Surrogate-model predictions

1. film of MnAs(10-10) on CaS(100): estimated r2SCAN+rVV10 (remark: this method failed a lab check: work of separation) separation work 0.5 J/m2
2. film of ZnCr2O4(110) on tetragonal BaTiO3(110): estimated r2SCAN+rVV10 separation work 2.9 J/m2
3. film of TiN(100) on VIr3(100): estimated r2SCAN+rVV10 separation work 3.3 J/m2
4. film of Li2Te(111) on Ga2AsP(100) [zincblende (110)]: estimated r2SCAN+rVV10 separation work 0.5 J/m2
5. Pa-3 MgTe2(110) on Pm-3m BaSnO3(110): estimated r2SCAN+rVV10 separation work 1.1 J/m2
6. film of YPo(100) on Tm2O2S(01-11): estimated r2SCAN+rVV10 (remark: this method failed a lab check: work of separation) separation work 1.3 J/m2
7. I-42m Cu2CdSiTe4(110) on F-43m ScNiSb(110): estimated r2SCAN+rVV10 separation work 1.5 J/m2
8. P4mm BaTiO3(110) on P4/nmm LaCuOSe(100): estimated r2SCAN+rVV10 separation work 1.1 J/m2
9. film of FeP2(001) on SiO2(101) [P41212]: estimated r2SCAN+rVV10 separation work 1.7 J/m2
10. Im-3m Mo(100) on I41/amd WB(112): estimated r2SCAN+rVV10 separation work 5.5 J/m2
11. film of ZrRh3(110) on CaHCl(001): estimated r2SCAN+rVV10 (remark: this method failed a lab check: work of separation) separation work 0.8 J/m2
12. film of Ag(100) on Ni3Se2(10-11): estimated r2SCAN+rVV10 separation work 1.4 J/m2
13. P63/mmc Ho(10-11) on P63/mmc Tb(10-11): estimated r2SCAN+rVV10 separation work 2.4 J/m2
14. Fddd SrN6(011) on Pnma LaInO3(001): estimated r2SCAN+rVV10 separation work 1.2 J/m2
15. In(101) on an anti-CdI2-structured Nb2C(0001) substrate: estimated r2SCAN+rVV10 (remark: this method has passed no lab check, and failed one on pairs that react) ideal work of separation (W_sep) 3.3 J/m2
16. film of Pd3S(001) on PbTi3O7(001): estimated r2SCAN+rVV10 (remark: this method failed a lab check: work of separation) separation work 1.2 J/m2
17. P-3m1 La2O3(0001) on P21/c BaO2H2(001): estimated r2SCAN+rVV10 separation work 0.9 J/m2
18. NiAl(110) on a SiC(11−20) (4H type) substrate: estimated r2SCAN+rVV10 (remark: this method failed its lab check) ideal work of separation (W_sep) 2.4 J/m2
19. film of CaTi2O4(001) on Ga4GeO8(201): estimated r2SCAN+rVV10 (remark: this method failed a lab check: work of separation) separation work 2.7 J/m2
20. film of Nb3Te(110) on Bi4Si3O12(110): estimated r2SCAN+rVV10 (remark: this method failed a lab check: work of separation) separation work 2.7 J/m2
21. film of Ho(10-11) on CsAu(110): estimated r2SCAN+rVV10 (remark: this method failed a lab check: work of separation) separation work 1.2 J/m2
22. film of ZrTe2(0001) on Ti2N(110): estimated r2SCAN+rVV10 separation work 2.1 J/m2
23. film of Co2MnGa(110) on HfSiO4(101): estimated r2SCAN+rVV10 (remark: this method failed a lab check: work of separation) separation work 1.3 J/m2
24. Sr(001) on a wolframite-structured InTaO4(010) substrate: estimated r2SCAN+rVV10 (remark: this method failed a lab check: a work of adhesion's change between two substrates) ideal work of separation (W_sep) 2.2 J/m2